Machine-learning estimates, not calculations

Mo-ended Mo3Si(001) with a Ba(110) overlayer was studied in ML-r2SCAN+rVV10 (remark: this method has passed no lab check, and failed one on pairs that react), where its work of separation equals 1.95 J/m².
Fd-3m Ge(100) on R-3m Th3N4(0001) was studied in ML-r2SCAN+rVV10, where its work of separation equals 1.26 J/m².